# Surrogate-model predictions (not first-principles results)

Calculations on the calcium molybdenum nitride CaMoN$_{2}$ in No. 148 with ML-PBEsol yield a B$_{0}$ of 204 GPa.
With an ML model of a learned potential, we obtain for a-Ge$_{0.09}$Sb$_{0.04}$Se$_{0.08}$S$_{0.79}$ a ρ$_{mass}$ of 2.49 g/cc.
With ML-HSE06, we obtain for vanadium replacing Ti in calcium titanium oxide Ca$_{2}$TiO$_{4}$ in No. 62 (remark: further charges may be stable) a (+1/0) thermodynamic transition level above the valence band edge of 3.44 eV.
Calculations on a film of TiAl(101) on TiS$_{2}$(0001) with ML-r2SCAN+rVV10 (remark: this method failed a lab check) yield a work of separation of 1.94 J m⁻².
With ML-r2SCANh, we obtain for Al$_{2}$N$_{9}$ScSi$_{4}$Zn in No. 31 (remark: without LO-TO splitting) a highest Γ-point phonon frequency of 996 1/cm.
Calculations on the (01$\bar{3}$) surface of As$_{9}$Au$_{15}$Ca$_{5}$Fe$_{6}$Po$_{3}$ in No. 2 with ML-r2SCAN+rVV10 yield an E$_{vac}$ − E$_{F}$ of 4.45 eV.
Calculations on the copper gallium yttrium oxide Cu$_{5}$Ga$_{3}$Y$_{2}$O$_{10}$ in No. 20 with ML-r2SCAN yield an optical dielectric constant calculated with r2SCAN of 5.14.
Calculations on the (10$\bar{1}$0) surface of potassium lead lanthanum bromide KPbLaBr$_{6}$ in No. 163 with ML-r2SCAN+rVV10 yield a surface energy σ of 0.20 J m⁻².